Machine-learning estimates, not calculations

surrogate HSE06 gives the As-C pair (As<sub>B</sub>–C<sub>i</sub>) in cubic BN a complex binding energy (As<sub>B</sub><sup>••</sup> + C<sub>i</sub><sup>•</sup> ⇌ (As<sub>B</sub>-C<sub>i</sub>)<sup>•••</sup>, positive if bound) of -1.51 eV.
surrogate HSE06 gives the As-Ni pair (As<sub>N</sub>–Ni<sub>i</sub>) in wurtzite GaN a complex binding energy (As<sub>N</sub><sup>×</sup> + Ni<sub>i</sub><sup>••</sup> ⇌ (As<sub>N</sub>-Ni<sub>i</sub>)<sup>••</sup>, positive if bound) of 0.38 eV.
estimated HSE06 gives the Ti-O pair (Ti<sub>In</sub>–O<sub>i</sub>) in ZB InP (remark: shallow levels aren't counted) a charge-state transition level (+/0) referenced to the VBM of 1.1 eV.
estimated HSE06 predicts that the Ta-Mn pair (Ta<sub>Al</sub>–Mn<sub>i</sub>) in w-AlN (remark: shallow levels aren't counted) has a charge-state transition level (-/2-) referenced to the VBM of 5.43 eV.
surrogate HSE06 predicts that Mg on Ga's site next to Re on Ga's site in beta-Ga2O3 (space group C2/m) has a complex binding energy (Mg<sub>Ga</sub>′ + Re<sub>Ga</sub><sup>•</sup> ⇌ (Mg<sub>Ga</sub>-Re<sub>Ga</sub>)<sup>×</sup>, positive if bound) of 0.47 eV.
ML-estimated HSE06 gives the Li-vacancy pair (Li<sub>Ga</sub>–Va<sub>Ga</sub>) in zinc-blende GaP (space group F-43m, no. 216) a complex binding energy (Li<sub>Ga</sub><sup>×</sup> + Va<sub>Ga</sub><sup>×</sup> ⇌ (Li<sub>Ga</sub>-Va<sub>Ga</sub>)<sup>×</sup>, positive if bound) of 1.35 eV.
ML-predicted r2SCAN gives As hopping between interstitial positions in 4H-CSi (charge state 0) a migration barrier of 1.64 eV.
ML-estimated HSE06 predicts that Sc on Si's site next to Sn on Si's site in alpha-quartz SiO2 (space group P3221) (remark: shallow levels aren't counted) has a charge-state transition level (+/0) referenced to the VBM of 0.49 eV.